compound & symmetry & theory & v$_m$ [km/s] \\
\hline
V$_2$Pd$_3$Cu$_2$ & C2/m & ML-r2SCAN & 2.90 \\
Ca$_4$Hf$_{22}$Bi$_2$PN$_{26}$ & I$\bar{4}$3m & ML-r²SCAN+rVV10 & 3.58 \\
Ce$_4$PdHf$_2$ & R$\bar{3}$m & ML-r2SCAN & 2.00 \\
Sr$_{13}$Ba$_2$ & P$\bar{1}$ & ML-r2SCAN & 1.67 \\
Sr$_6$ZnSi$_7$ & P$\bar{3}$m1 & ML-r2SCAN & 3.48 \\
Sc$_2$MgTi & P4/mmm & ML-r2SCAN & 3.86 \\
Y$_2$Rh$_3$ZnSi$_4$ & P$\bar{4}$m2 & ML-r2SCAN & 2.98 \\
PbSc(PO4)2 & C2/m & ML-r2SCAN & 3.27 \\
K$_5$LaMo$_4$O$_{16}$ & I4$_1$/a & ML-r2SCAN & 2.38 \\
Hf$_4$Ti$_5$Nb$_3$SnPo$_2$ & P321 & ML-r2SCAN & 2.41 \\
Sr$_8$CaN$_6$ & R$\bar{3}$ & ML-r²SCAN+rVV10 & 2.54 \\
Y$_2$PIrSi$_4$ & Amm2 & ML-r2SCAN & 3.29 \\